Values estimated by a neural network (not first-principles results)

ML-r²SCAN+U gives a neutral vacancy on the arsenic sublattice in As3 Ba2 Co1 O12 P3 (No. 21) (under arsenic-rich conditions) an E_form of 3.29 eV.
ML-DFT (r2SCAN) gives a neutral O vacancy in K2BiCuAl4O12 (Immm) (O-rich) an E_form of 0.78 eV.
ML-DFT (r2SCAN) gives a neutral vacancy on the oxygen sublattice in Cu2 O7 Ta2 (No. 15) (under oxygen-rich conditions) an E_form of 3.25 eV.
ML-DFT (r2SCAN) predicts that a neutral vacancy on the oxygen sublattice in Be4 O7 Sn1 Ti1 (No. 216) (under oxygen-rich conditions) has an E_form of 6.27 eV.